Estimates, from a fitted model

For each compound: ML-estimated photoelectric work function [eV]; ML-estimated Debye temperature θ_D [K]
Ga4Y2Li2Si5 is 3.60, 403
ZrS1.13Se0.87 is 5.31, 244
AlS is 5.64, 323
Te2S is 4.98, 161
Fe3BaCsAs3 is 1.39, 240
Ge4Pt5 (P41212) is 4.87, 236
SnNi2 is 4.66, 309
V2Pd5 is 4.79, 348
KB3.402Ge2.268 is 3.03, 447
Lu0.1Tb0.9B6.2 (Pm-3m) is 4.32, 632
Fe2.06In5.94 is 4.19, 281
Tl0.6In0.4 is 3.88, 85.4
Zn6Fe is 4.30, 333
Hf0.3Zr0.7C0.96 is 4.03, 647
V0.92Zr0.08Te2 is 4.88, 175
Tm0.9Sc0.1 is 3.09, 191
Ag2Pt is 4.80, 258
La0.5Sr0.5B6 (Pm-3m) is 2.60, 842
GeO (Pnma) is 5.49, 353
CdSb2Te4 is 5.00, 159
Si0.06Ge0.94 is 4.83, 371
MnPS0.6O2.4 (C2/m) is 5.04, 377
Cd2N6 is 4.88, 237